Formula, Space group, System, Method, Remark, Result
Sb₄SiC₄, "P6₃mc, no. 186", "antisite antimony on the silicon sublattice, in the growth regime where the defect forms most readily", ML-r2SCAN with HSE06 band edges, further charges may be stable, formation energy with the Fermi level at midgap 1.2 eV
ScPd/c-BN(001) interface, -, -, ML-r2SCAN meta-GGA, -, interface energy 2.3 J/m^2
europium palladium indium germanide EuPd₄In₂Ge₄, "I4̄2m, no. 121", -, ML-r2SCAN meta-GGA, -, estimated Eg 0.0 eV
bcc Cr, -, dilute Cu solute, ML-r2SCAN meta-GGA, -, ΔH_sol (elemental solute reference) 0.9 eV
Gd2Ge2Se7, P41212, at 300 K, ML-r2SCAN meta-GGA, -, isotopically pure lattice thermal conductivity 0.8 W/m·K
Ta₀.₈Bi₀.₂O₂.₃/Si heterojunction, -, -, ML-r2SCAN with hybrid band edges, a learned potential made the glass; this method failed a lab check, "conduction band offset (CBO, the insulator relative to the semiconductor) 0.6 eV"
samarium nickel carbide Sm₅Ni₃C, "Cmcm, no. 63", -, ML-r2SCAN meta-GGA, -, unscreened plasma frequency 2.1 eV
zirconium molybdenum nitride ZrMo₂N₄, "Cmc2₁, no. 36", -, ML-r2SCAN meta-GGA, -, shear modulus 158 GPa
aluminum fluoride AlF₃, "R3̄c, no. 167", sulfur replacing fluorine, ML-HSE06 hybrid DFT, further charges may be stable, acceptor ionization energy (1-/0) 6.7 eV
cesium zirconium tungsten oxide Cs₂ZrW₃O₁₂, "C2, no. 5", (201̄)-oriented surface, ML-r2SCAN+rVV10, -, surface energy 0.8 J/m^2
Na₄Ca₄Ga₁₅B₅O₃₆, "P1, no. 1", -, ML-r2SCAN and HSE06, -, high-frequency dielectric constant 2.8
samarium niobium vanadium oxide Sm₂Nb₄V₃O₁₉, "C2/m, no. 12", -, ML-r2SCAN+U, -, CBM effective mass 2.6 m_e